Machine-learning estimates, not calculations

4H-SiC [P63mc, #186], interstitial vanadium neighboring interstitial H | ML-predicted hybrid DFT (HSE06) | binding energy (positive if they attract) (between neutral defects): 2.79 eV
β-Ga2O3, 1NN complex of an interstitial O atom with an interstitial F atom | ML-estimated HSE06 | reaction energy gain for F_i(-1) + O_i(0) → F_i–O_i(-1): 0.53 eV
monoclinic HfO2, La_Hf-N_i pair | surrogate HSE06 (remark: shallow levels aren't counted) | thermodynamic charge transition level (+1/0) from the valence band: 2.13 eV
monoclinic ZrO2 [P21/c], Ge on Zr's site next to interstitial Be | ML-estimated HSE06 (remark: shallow levels aren't counted) | ε(0/-2) referenced to the valence band edge: 4.82 eV
SiGe [F-43m], S migration by the interstitial mechanism, ordered zinc-blende, charge +2 | estimated HSE06 | diffusion barrier: 1.37 eV
wurtzite GaN [P63mc], Sb_Ga-Na_i pair | ML-predicted HSE06 | complex binding energy, Sb_Ga(+2) + Na_i(+1) → Sb_Ga–Na_i(+3): -0.96 eV
α-Al2O3, Li on Al's site next to Nb on Al's site | ML-estimated HSE06 (remark: shallow levels aren't counted) | thermodynamic 0/-1 level above the valence band: 4.72 eV
diamond cubic Si, Au on Si's site next to interstitial Cu | ML-HSE06 | association energy for Au_Si(-1) + Cu_i(+1) → Au_Si–Cu_i(0): 0.87 eV
HfSiO4 [I41/amd], single Nb atom replacing Si directly beside interstitial Fe | ML-predicted HSE06 | complex binding energy with E_F at the valence band's top: -1.23 eV
wurtzite AlN, one Fe atom in place of a host Al atom immediately neighbouring a vacant Al site | ML-predicted HSE06 | binding energy (positive if they attract) (Fe_Al(0) + v_Al(-3) → Fe_Al–v_Al(-3)): 0.36 eV
hexagonal La2O3, O monovacancy in the first coordination shell of C occupying one La site | ML-predicted HSE06 (remark: shallow levels aren't counted) | energy of the +1/-1 transition above the valence band top: 3.76 eV